Estimated by a model fitted to DFT

Within surrogate r2SCAN+rVV10, P-6m2 WC(10-10) on Fm-3m Pd(100) is found to have a work of interfacial separation of 4.29 J/m2.

Within surrogate r2SCAN+rVV10, trigonal silica(10-10)/rhombohedral MgPdF<sub>6</sub>(01-12) is found to have a work of interfacial separation of 2.24 J/m2.

tetragonal Ta<sub>2</sub>Ni(211)/rhombohedral RbLaO<sub>2</sub>(10-14) was studied in surrogate r2SCAN+rVV10 (remark: this method failed a lab check: work of separation), where its work of interfacial separation equals 1.4 J/m2.

orthorhombic cesium lead bromide (010)/rhombohedral bismuth triiodide (01-12) was studied in surrogate r2SCAN+rVV10, where its work of interfacial separation equals 0.38 J/m2.